GaAs₀.₁₂₅Sb₀.₈₇₅/In₀.₅Al₀.₅As grown on InAs(110) | ML-HSE06+SOC (remark: this method failed a lab check) | electron barrier from GaAs₀.₁₂₅Sb₀.₈₇₅ into In₀.₅Al₀.₅As: -0.33 eV
tetragonal Ni₃P(110)/t-HfO₂(001) interface | ML-r2SCAN+rVV10 with HSE06 band edges (remark: this method failed a lab check) | Schottky barrier height for electrons: 1.94 eV
V(110)/Ta₂Si(101) (CuAl2 structure) interface | ML-r2SCAN+rVV10 (remark: this method failed a lab check) | work of interfacial separation per unit area: 4.90 J/m²
LaNaO₂ (space group R-3m) | ML-DFT (r2SCAN) | clamped-ion permittivity ε_∞ computed with the r2SCAN functional: 3.56
amorphous Ga₈₁H₁₉ (at.%, density 2.285 g/cm³) | ML-DFT (r2SCAN) (remark: a learned potential made the glass) | dielectric constant κ (static): 19.6
PbTiO₃/CaZr₀.₇₅Ti₀.₂₅O₃ grown on KTaO₃(001) | an ML model of a dielectric-dependent hybrid+SOC (remark: this method failed a lab check) | hole barrier from PbTiO₃ into CaZr₀.₇₅Ti₀.₂₅O₃: 1.46 eV
KCuUTe2As (space group Cmcm), neutral Cu vacancy, Cu-rich | ML-r2SCAN+rVV10 | formation energy: 0.56 eV
Rb₂MgGeTe₄ (space group I-42m), neutral Te vacancy, Te-rich | ML-r2SCAN+rVV10 | formation energy: 1.63 eV